Surrogate-model predictions

Fm-3m NaBr(110) on C2/c Ba2ZnO3(010); estimated r2SCAN+rVV10; work of separation 0.38 J/m2
Fm-3m TaC (100) on a Pnma TiB (101) substrate; estimated r2SCAN+rVV10; work of separation 3.45 J/m2
Cu3Au (111)/NbSi2 (0001) (C40 structure); estimated r2SCAN+rVV10 (remark: this method has passed no lab check, and failed one on pairs that react); work of separation 3.23 J/m2
C2/m NbAs2 (20-1) on a Fm-3m TaN (100) substrate; estimated r2SCAN+rVV10; work of separation 2.18 J/m2
Fm-3m Au (100) on a P6/mmm VB2 (10-12) substrate; estimated r2SCAN+rVV10; work of separation 3.38 J/m2
C2/m Hf2Te (001) on a Cmcm HfSi2 (001) substrate; estimated r2SCAN+rVV10; work of separation 2.16 J/m2
Fm-3m MgS (100) on an I-42d CaGeN2 (110) substrate; estimated r2SCAN+rVV10; work of separation 1.47 J/m2
P63/mcm Sc5Si3 (10-10) on a P-6m2 MoP (10-10) substrate; estimated r2SCAN+rVV10; work of separation 3.36 J/m2